Estimated by a model fitted to DFT

ML-HSE06 predicts that S on N's site next to interstitial Cr in wurtzite AlN in P63mc has a binding energy (positive if they attract) (Fermi level at the valence band's top) of -1.69 eV.
estimated HSE06 gives Sr on Hf's site next to interstitial Li in HfZrO4 in Pc (an ordered alloy) a binding energy (positive if they attract) (Fermi level at the conduction band's bottom) of 0.22 eV.
surrogate HSE06 predicts that As migration by the interstitial mechanism in ZrSiO4 in I41/amd (zircon-type, charge -1) has a migration barrier of 0.58 eV.
ML-estimated HSE06 predicts that C on S's site next to interstitial Co in zinc-blende ZnS in F-43m (remark: shallow levels aren't counted) has a transition level above valence band (0/-1) of 1.8 eV.
ML-estimated HSE06 predicts that the carbon–yttrium complex (CO–YLa) in hexagonal lanthana (remark: shallow levels aren't counted) has a transition level above valence band (+4/+2) of 2.91 eV.
ML-predicted HSE06 predicts that Ta on B's site next to interstitial Ni in BN in F-43m (remark: shallow levels aren't counted) has a transition level above valence band (-1/-2) of 5.47 eV.
ML-HSE06 gives the calcium–phosphorus complex (CaHf–PO) in baddeleyite-type hafnia (remark: shallow levels aren't counted) a transition level above valence band (+3/+1) of 2.4 eV.
ML-predicted HSE06 gives Ag on In's site next to interstitial O in bixbyite In2O3 in Ia-3 a binding energy (positive if they attract) (Fermi level at mid-gap) of 1.41 eV.
surrogate HSE06 gives the zirconium–hydrogen complex (Zr_Ga–H_i) in wurtzite gallium(III) nitride a binding energy (positive if they attract) (Zr_Ga(+1) + H_i(+1) → Zr_Ga–H_i(+2)) of -0.24 eV.
estimated HSE06 gives the magnesium–zinc complex (MgY–ZnY) in cubic yttria (remark: shallow levels aren't counted) a transition level above valence band (-2/-4) of 5.57 eV.
ML-estimated HSE06 predicts that interstitial Li next to interstitial Ni in wurtzite BeO in P63mc has a binding energy (positive if they attract) (Li_i(-1) + Ni_i(0) → Li_i–Ni_i(-1)) of 1.91 eV.
estimated HSE06 gives the scandium–potassium complex (Sc_Si–K_i) in α-quartz silicon dioxide in No. 154 (remark: shallow levels aren't counted) a transition level below conduction band (0/-2) of 0.48 eV.